Crystal; Symmetry; Case; Theory; Remark; Result
MgH4C4O6; C2/c, #15; -; ML-DFT-HSE06; -; estimated band gap 6.0 eV
Li2OsO4(10-10); P-62m, #189; from the bulk band edges; ML-DFT-r2SCAN; -; ionization potential 5.8 eV
Np3Ge5S; P21/c, #14; -; ML-DFT-r2SCAN; -; shear modulus 51 GPa
amorphous silicon magnesium oxynitride (Si0.68Mg0.32O1.042N0.426); -; -; ML-DFT-HSE06; a learned potential made the glass; estimated gap with tail states 4.4 eV